Learned estimates of DFT results:

With ML-r2SCAN meta-GGA, we obtain for a-Cu0.67Al0.33 (remark: a learned potential made the glass) a formation energy E_f of -0.13 eV atom⁻¹.

With ML-B3LYP, we obtain for MgCaO2 [P3m1, #156] an electronic contribution to the dielectric constant of 2.94.

With ML-r2SCAN with HSE06 band edges, we obtain for antisite Pr on the S sublattice in Pr6Ti2O6S7 [P2_1/m, #11] (under the most favorable growth conditions for the defect) (remark: further charges may be stable) an E_form (EF at midgap) of 2.82 eV.

With an ML model of a learned potential, we obtain for non-crystalline Ge0.31Se0.59S0.1 a density of 3.74 g cm⁻³.

With ML-r2SCAN+rVV10 with HSE06 band edges, we obtain for a Ta2O5(111)/MgTe(11-20) stack a VBM of Ta2O5 relative to MgTe of -2.87 eV.

With ML-HSE06 hybrid DFT, we obtain for the (311) surface of In2MoN4 [Fd-3m] (from the bulk band edges) a VBM depth below vacuum of 6.02 eV.

With ML-PBEsol with spin–orbit coupling, we obtain for Hf2B2N [R-3m, #166] an electrical resistivity at 300 K of 10.7 micro-ohm cm.

Calculations on Cu2Sb on top of 6H-SiC(0001) with ML-r2SCAN with HSE06 band edges (remark: this method failed a lab check) yield an electron Schottky barrier of 1.04 eV.

Calculations on a (0001)-oriented ordered WSe0.5S1.5 surface [P6_3/mmc, #194] with ML-r2SCAN meta-GGA yield a VBM depth below vacuum of 5.49 eV.

Calculations on a neutral Ti vacancy in NiAgTi2 [P-3m1] (Ti-rich) with ML-r2SCAN meta-GGA yield a defect formation energy of 2.05 eV.

With ML-rev-vdW-DF2, we obtain for TaSr2 [P-3m1, #164] an estimated band gap of 0.00 eV.

Calculations on La2MgPd [P4/mbm, #127] with ML-r2SCAN, quasi-harmonic to first order yield an αV/3 at 300 K (r2SCAN) of 13.9 ppm/°C.